At the ML-r2SCAN+rVV10 with HSE06 band edges level, a LaCuO2 (01-12) [R-3m]/SrTiO3 (110) [Pm-3m] junction, lattice match 2 shows a valence band offset ΔEv (positive if lower in the substrate) of 1.29 eV.
According to ML-r2SCAN, KZnBe3F9 in R-3 (at 300 K) has a lattice thermal conductivity without isotope scattering of 1.49 W m-1 K-1.
At the ML-HSE06 level, Cl on O's site in Ga2O3 in Pbcn (remark: further charges may be stable) shows a trap level Et − Ev (+1/0) of 4.35 eV.
At the ML-r2SCAN+rVV10 level, amorphous Sc2O3–B2O3 (80 mol% Sc2O3, 20 mol% B2O3) (remark: a learned potential made the glass) shows an energy of formation ΔEf of -3.56 eV atom⁻¹.
At the ML-r2SCAN+rVV10 level, CdZn2I6 in Pc shows a shear modulus μ of 6.6 GPa.
According to ML-r2SCAN, the (011) surface of ZnNiSb2O5 in P21/c has a VBM depth below vacuum of 5.48 eV.
According to ML-HSE06 + SOC, In0.25Ga0.75Sb/Al0.5625Ga0.4375Sb on In0.5Al0.5As(001) (remark: this method failed a lab check) has a valence band offset ΔEv (positive if lower in the second layer) of 0.35 eV.
At the ML-r2SCAN+rVV10 level, ZrSe2 (0001) [P-3m1]/AlGa3N4 (010) [Cm] [wurtzite (11-20)] (remark: this method failed a lab check) shows a work of separation W_sep of 0.38 J/m².
At the ML-r2SCAN level, ZrRu3Si2 in Pm shows a bulk modulus B0 of 228 GPa.
At the ML-r2SCAN+rVV10 level, Bi2MnHfS6 in Pbcn shows a shear modulus μ of 25.9 GPa.
At the ML-HSE06 level, Ir on Zn's site in ZnAlSbTe in R3m (remark: further charges may be stable) shows a trap level Et − Ev (0/−1) of 0.98 eV.
According to ML-r2SCAN, Mg8Zr2Zn6Ga2Re3Os3 in C2 has a predicted bandgap energy of 0.00 eV.